# Predictions of a model fitted to DFT (not calculations)

* TlAgHfSe3 in P2_1/m: ML-r2SCAN+rVV10 elastic stiffness constant C44 17.2 GPa
* RbBiS2 in P6_3/mmc: ML-r2SCAN+rVV10 shifted to the HSE06 gap direct optical absorption coefficient α at λ = 589 nm 0.0 per μm
* film of Pa-3 MgSe2(110) on Pnma SrCaGe(001): ML-r2SCAN+rVV10 with HSE06 band edges conduction band offset Ec(MgSe2) − Ec(SrCaGe) 0.23 eV
* GaPtSe in P4/nmm: ML-r2SCAN CIELAB lightness L* 70.5